Estimated by a model fitted to DFT

bixbyite In2O3, Na in place of one In atom beside substitutional Be on the In sublattice / estimated HSE06 / fixed-charge binding energy (q = -3) -0.51 eV
hafnon, HfSiO4, complex of an iodine atom occupying an oxygen site and tellurium replacing an oxygen atom / ML-HSE06 / binding energy (positive if they attract) (Fermi level at the valence band's top) -1.6 eV
cubic Y2O3 (Ia-3), extra Co atom between lattice sites immediately neighbouring the S-on-O substitution / ML-estimated HSE06 (remark: shallow levels aren't counted) / thermodynamic +5/+4 level above the valence band 0.5 eV
β-Si3N4, nearest-neighbor pair of substitutional Sn on the Si sublattice and Na replacing a Si atom / ML-HSE06 (remark: shallow levels aren't counted) / E(-2/-3) − E_VBM 2.65 eV
monoclinic HfO2, nearest-neighbour pair of an empty Hf lattice site and Lu at a site normally held by Hf / surrogate HSE06 / binding energy of the neutral pair 0.87 eV
2H-WS2, Al_W-H_i complex / ML-estimated HSE06 / binding energy (positive if they attract) (Fermi level at the valence band's top) 0.97 eV
anatase TiO2, Zn on the Ti sublattice and the Re-on-Ti substitution side by side / ML-predicted HSE06 (remark: shallow levels aren't counted) / location of ε(+4/+3) above the valence band edge 0.37 eV
bixbyite Sc2O3, Y_i in charge state +3 / ML-r2SCAN / migration barrier 2.15 eV
alpha-Al2O3, Te in place of one O atom next to a Cu interstitial / ML-predicted HSE06 (remark: shallow levels aren't counted) / charge transition level (+1/-1) below the conduction band minimum 1.07 eV
GeO2 (P42/mnm), As_i, q = +1, rutile / ML-predicted r2SCAN / diffusion barrier 0.77 eV
α-GaN, Mn_Ga-Si_N pair / estimated HSE06 / complex binding energy, Mn_Ga(-1) + Si_N(-1) → Mn_Ga–Si_N(-2) -0.4 eV
zinc-blende ZnS, nearest-neighbour configuration of Cl substituting for S and a single Y atom replacing Zn / estimated HSE06 (remark: shallow levels aren't counted) / transition level for +2/0 relative to the VBM 2.61 eV
rhombohedral LaAlO3, Fe occupying one La site as a nearest neighbour of a single Na atom replacing Al / ML-HSE06 (remark: shallow levels aren't counted) / transition level below conduction band (+3/+2) 5.32 eV
hexagonal La2O3 (P-3m1), interstitial C next to interstitial vanadium (V, which isn't a vacancy) / ML-HSE06 (remark: shallow levels aren't counted) / transition level ε(2-/-) measured from the VBM 4.64 eV
MgO (Fm-3m), Mn_Mg-N_O complex / ML-HSE06 / binding energy of the -1 complex 0.41 eV
β-Ga2O3 (C2/m), Cu at an interstitial site adjacent to a single Mn interstitial / ML-estimated HSE06 (remark: shallow levels aren't counted) / +4/+3 level relative to the VBM 1.36 eV